These calculated values have been blurred a little, so none is exact

| Crystal | Space group | System | Theory | Remark | Result |
|---|---|---|---|---|---|
| silicon | - | first-neighbour pair formed by the Zn_Si substitutional defect and a single P atom replacing Si | approximate HSE06 | - | complex binding energy for total charge 0 0.83 eV |
| wurtzite AlN | P63mc | one Sc atom in place of a host Al atom with a vacant Al site as its nearest neighbour | approximate HSE06 | Sc_Al–v_Al can rearrange into a lower defect; v_Al can rearrange into a lower defect | binding energy for Sc_Al(0) + v_Al(-3) → Sc_Al–v_Al(-3) 0.34 eV |